{"compound": "TiPd4Ag", "space_group": "Pmmm", "method": "ML-DFT (r2SCAN)", "square root of the mean-square Fermi velocity [×10⁵ m/s]": 4.83}
{"compound": "CaLaRh4Sn2", "space_group": "P-6m2", "method": "ML-DFT (r2SCAN)", "square root of the mean-square Fermi velocity [×10⁵ m/s]": 4.61}
{"compound": "LaIrAl2", "space_group": "Cmcm", "method": "ML-DFT (r2SCAN)", "square root of the mean-square Fermi velocity [×10⁵ m/s]": 4.50}
{"compound": "Ba4Pd3Ge", "space_group": "Pmm2", "method": "ML-DFT (r2SCAN)", "square root of the mean-square Fermi velocity [×10⁵ m/s]": 3.34}
{"compound": "Zr4V3Rh", "space_group": "R3m", "method": "ML-DFT (r2SCAN)", "square root of the mean-square Fermi velocity [×10⁵ m/s]": 1.88}
{"compound": "IrCd2", "space_group": "Imma", "method": "ML-DFT (r2SCAN)", "square root of the mean-square Fermi velocity [×10⁵ m/s]": 6.24}
{"compound": "Mg4V2Si3N3", "space_group": "C2/c", "method": "ML-DFT (r2SCAN)", "square root of the mean-square Fermi velocity [×10⁵ m/s]": 3.07}
{"compound": "In3GaCu3N10", "space_group": "P4/nmm", "method": "ML-r2SCAN+rVV10", "square root of the mean-square Fermi velocity [×10⁵ m/s]": 2.98}
{"compound": "Ca4Co4Ge3P5Pd6", "space_group": "P4mm", "method": "ML-DFT (r2SCAN)", "square root of the mean-square Fermi velocity [×10⁵ m/s]": 3.89}
{"compound": "Hf3CoNiGaTi3", "space_group": "P-6", "method": "ML-DFT (r2SCAN)", "square root of the mean-square Fermi velocity [×10⁵ m/s]": 2.15}
{"compound": "Ba2SrMn2Bi2O12", "space_group": "I4/m", "method": "ML-DFT (r2SCAN)", "square root of the mean-square Fermi velocity [×10⁵ m/s]": 3.41}
{"compound": "La2Ni3GaAs4", "space_group": "P-4m2", "method": "ML-DFT (r2SCAN)", "square root of the mean-square Fermi velocity [×10⁵ m/s]": 4.44}
{"compound": "Hf3CrGa2C2", "space_group": "P3m1", "method": "ML-DFT (r2SCAN)", "square root of the mean-square Fermi velocity [×10⁵ m/s]": 4.02}
{"compound": "MgMoB3", "space_group": "Cmcm", "method": "ML-DFT (r2SCAN)", "square root of the mean-square Fermi velocity [×10⁵ m/s]": 5.40}
{"compound": "UIrAu", "space_group": "P-62m", "method": "ML-DFT (r2SCAN)", "square root of the mean-square Fermi velocity [×10⁵ m/s]": 1.81}
{"compound": "ZrNb3Ru8", "space_group": "P3m1", "method": "ML-DFT (r2SCAN)", "square root of the mean-square Fermi velocity [×10⁵ m/s]": 2.04}
{"compound": "Y5Mg4Al4", "space_group": "I4/m", "method": "ML-DFT (r2SCAN)", "square root of the mean-square Fermi velocity [×10⁵ m/s]": 3.06}
{"compound": "Ti4Co5In", "space_group": "P4/mmm", "method": "ML-DFT (r2SCAN)", "square root of the mean-square Fermi velocity [×10⁵ m/s]": 3.46}
{"compound": "Mg4NbRh4Ga", "space_group": "Amm2", "method": "ML-DFT (r2SCAN)", "square root of the mean-square Fermi velocity [×10⁵ m/s]": 4.42}
{"compound": "ScPd4Cu2Al", "space_group": "R-3m", "method": "ML-DFT (r2SCAN)", "square root of the mean-square Fermi velocity [×10⁵ m/s]": 6.05}
{"compound": "Ba2Pd5Zn3", "space_group": "Ibam", "method": "ML-DFT (r2SCAN)", "square root of the mean-square Fermi velocity [×10⁵ m/s]": 4.86}
{"compound": "Co6Cu3SbH4Rh", "space_group": "P-6m2", "method": "ML-DFT (r2SCAN)", "square root of the mean-square Fermi velocity [×10⁵ m/s]": 2.92}
{"compound": "Sc2Mn4VGaAg2", "space_group": "Fm-3m", "method": "ML-DFT (r2SCAN)", "square root of the mean-square Fermi velocity [×10⁵ m/s]": 3.34}
{"compound": "Cr4Cu15Ge3N3", "space_group": "P3", "method": "ML-DFT (r2SCAN)", "square root of the mean-square Fermi velocity [×10⁵ m/s]": 3.37}
{"compound": "NiPd7Cu4", "space_group": "P-1", "method": "ML-DFT (r2SCAN)", "square root of the mean-square Fermi velocity [×10⁵ m/s]": 3.97}
{"compound": "V4Ge2C3", "space_group": "P63/mmc", "method": "ML-DFT (r2SCAN)", "square root of the mean-square Fermi velocity [×10⁵ m/s]": 3.35}
{"compound": "Ba4Ag3Ca", "space_group": "Pmm2", "method": "ML-DFT (r2SCAN)", "square root of the mean-square Fermi velocity [×10⁵ m/s]": 3.41}
{"compound": "Ta9In4", "space_group": "P-43m", "method": "ML-DFT (r2SCAN)", "square root of the mean-square Fermi velocity [×10⁵ m/s]": 2.01}
{"compound": "Sc4CoPt3", "space_group": "I4/mmm", "method": "ML-DFT (r2SCAN)", "square root of the mean-square Fermi velocity [×10⁵ m/s]": 5.60}
{"compound": "Ca4InSn3", "space_group": "Pmm2", "method": "ML-DFT (r2SCAN)", "square root of the mean-square Fermi velocity [×10⁵ m/s]": 5.39}
{"compound": "Ca2Rh5InTa2", "space_group": "P4/mbm", "method": "ML-DFT (r2SCAN)", "square root of the mean-square Fermi velocity [×10⁵ m/s]": 4.08}
{"compound": "Mg2Nb3GaPd3Au", "space_group": "I4/mmm", "method": "ML-DFT (r2SCAN)", "square root of the mean-square Fermi velocity [×10⁵ m/s]": 4.37}